Estimates for ideal, clean interfaces

the SnSe<sub>2</sub>(0001) (P-3m1)/KHgF<sub>3</sub>(100) (Pm-3m) interface was studied in ML-predicted r2SCAN+rVV10, where its work of separation (WoS) equals 0.44 J/m².
Within ML-predicted r2SCAN+rVV10, the Ti<sub>2</sub>GaC(0001) (P6<sub>3</sub>/mmc)/Ga(111) (Cmce) interface is found to have a work of separation (WoS) of 3.62 J/m².
Al<sub>3</sub>Sc(111) bonded to SnO(001) (litharge type) was studied in ML-predicted r2SCAN+rVV10 (remark: this method failed a lab check: a work of adhesion's change between two substrates), where its interfacial cleavage energy equals 0.75 J/m².
Within ML-predicted r2SCAN+rVV10, the Au(110) (Fm-3m)/Bi<sub>2</sub>OS<sub>2</sub>(001) (P4/nmm) interface (remark: this method failed a lab check: work of separation) is found to have a work of separation (WoS) of 0.9 J/m².
the Ti<sub>3</sub>AlC(110) (Pm-3m)/ZnGa<sub>2</sub>O<sub>4</sub>(110) (Fd-3m) interface was studied in ML-predicted r2SCAN+rVV10 (remark: this method failed a lab check: work of separation), where its work of separation (WoS) equals 3.52 J/m².
the V<sub>2</sub>GaC(0001) (P6<sub>3</sub>/mmc)/MoC(10-10) (P-6m2) interface was studied in ML-predicted r2SCAN+rVV10, where its work of separation (WoS) equals 6.54 J/m².
P4/mmm CuAu(101) on P42/mnm TiO2(100) was studied in ML-predicted r2SCAN+rVV10 (remark: this method failed a lab check: work of separation), where its work of separation (WoS) equals 1.09 J/m².
Within ML-predicted r2SCAN+rVV10, P63/mmc Ru2B3(10-12) on Im-3m K(110) is found to have a work of separation (WoS) of 1.45 J/m².
Within ML-predicted r2SCAN+rVV10, Pm-3m HoTl(111) on P6/mmm TaB2(0001) is found to have a work of separation (WoS) of 3.53 J/m².
Im-3m K(110) on P-62m Pt2Ge(10-10) was studied in ML-predicted r2SCAN+rVV10, where its work of separation (WoS) equals 1.38 J/m².
the Yb(110) (Fm-3m)/CuGaS<sub>2</sub>(110) (I-42d) interface was studied in ML-predicted r2SCAN+rVV10 (remark: this method failed a lab check: work of separation), where its work of separation (WoS) equals 2.06 J/m².
Within ML-predicted r2SCAN+rVV10, the Pt<sub>2</sub>Si<sub>3</sub>(0001) (P6<sub>3</sub>/mmc)/TiSi<sub>2</sub>(010) (Cmcm) interface is found to have a work of separation (WoS) of 3.23 J/m².
P6422 TaSi2(10-11) on C2/m CoGe(100) was studied in ML-predicted r2SCAN+rVV10, where its work of separation (WoS) equals 3.15 J/m².
Os(0001) bonded to MoC(10−11) (tungsten carbide type) was studied in ML-predicted r2SCAN+rVV10 (remark: this method has passed no lab check, and failed one on pairs that react), where its interfacial cleavage energy equals 4.8 J/m².
Within ML-predicted r2SCAN+rVV10, the 4H SiC(0001)B/OsP<sub>2</sub>(001) (Pnnm) interface is found to have a work of separation (WoS) of 4.08 J/m².
the Cu<sub>2</sub>HgGeS<sub>4</sub>(110) (I-42m)/SrN<sub>2</sub>O<sub>6</sub>(110) (Pa-3) interface was studied in ML-predicted r2SCAN+rVV10, where its work of separation (WoS) equals 0.33 J/m².
Within ML-predicted r2SCAN+rVV10, the Nb<sub>3</sub>Te(100) (Pm-3n)/CaO(100) (Fm-3m) interface (remark: this method failed a lab check: work of separation) is found to have a work of separation (WoS) of 1.22 J/m².
the DyH<sub>2</sub>(111) (Fm-3m)/Ca<sub>4</sub>As<sub>2</sub>O(001) (I4/mmm) interface was studied in ML-predicted r2SCAN+rVV10 (remark: this method failed a lab check: work of separation), where its work of separation (WoS) equals 0.78 J/m².
the Cu<sub>3</sub>Ge(100) (Pmmn)/MoSi<sub>2</sub>(101) (I4/mmm) interface was studied in ML-predicted r2SCAN+rVV10, where its work of separation (WoS) equals 2.74 J/m².
Within ML-predicted r2SCAN+rVV10, the LiPd(0001) (P-6m2)/Ta<sub>2</sub>B(001) (I4/mcm) interface is found to have a work of separation (WoS) of 4.26 J/m².
Fm-3m Pt(111) on Pnma PdGe(101) was studied in ML-predicted r2SCAN+rVV10, where its work of separation (WoS) equals 3.61 J/m².
P63/mmc Ta2AlC(0001) on P6/mmm ZrB2(0001) was studied in ML-predicted r2SCAN+rVV10, where its work of separation (WoS) equals 7.99 J/m².
Within ML-predicted r2SCAN+rVV10, the Na<sub>2</sub>O(110) (Fm-3m)/Sr<sub>3</sub>V<sub>2</sub>O<sub>8</sub>(01-12) (R-3m) interface is found to have a work of separation (WoS) of 1.11 J/m².
the HfO<sub>2</sub>(111) (Fm-3m)/Na<sub>2</sub>PtO<sub>2</sub>(011) (Immm) interface was studied in ML-predicted r2SCAN+rVV10, where its work of separation (WoS) equals 0.73 J/m².
the LaZn<sub>5</sub>(0001) (P6/mmm)/Hf<sub>2</sub>N<sub>2</sub>S(0001) (P-3m1) interface was studied in ML-predicted r2SCAN+rVV10 (remark: this method failed a lab check: work of separation), where its work of separation (WoS) equals 1.37 J/m².
Fm-3m Al(111) on P63/mmc Zr(10-10) was studied in ML-predicted r2SCAN+rVV10, where its work of separation (WoS) equals 3.12 J/m².
Within ML-predicted r2SCAN+rVV10, the Ti<sub>9</sub>Se<sub>2</sub>(010) (Pbam)/Cr<sub>3</sub>C(001) (Pnma) interface is found to have a work of separation (WoS) of 3.73 J/m².
Within ML-predicted r2SCAN+rVV10, the Ba<sub>2</sub>Nb<sub>5</sub>O<sub>9</sub>(001) (P4/mmm)/TaRu(110) (P4/mmm) interface is found to have a work of separation (WoS) of 2.53 J/m².
Within ML-predicted r2SCAN+rVV10, Fm-3m K2O(110) on I-42m Cu2HgGeS4(110) is found to have a work of separation (WoS) of 1.24 J/m².
the RuO<sub>2</sub>(110) (P4<sub>2</sub>/mnm)/TiSe(10-10) (P6<sub>3</sub>/mmc) interface was studied in ML-predicted r2SCAN+rVV10, where its work of separation (WoS) equals 1.85 J/m².
Pm-3m MgAg(110) on P63mc Ru7B3(11-20) was studied in ML-predicted r2SCAN+rVV10, where its work of separation (WoS) equals 3.29 J/m².
the SiTe<sub>2</sub>(0001) (P-3m1)/Ba<sub>3</sub>V<sub>2</sub>O<sub>8</sub>(0001) (R-3m) interface was studied in ML-predicted r2SCAN+rVV10 (remark: this method failed a lab check: work of separation), where its work of separation (WoS) equals 0.29 J/m².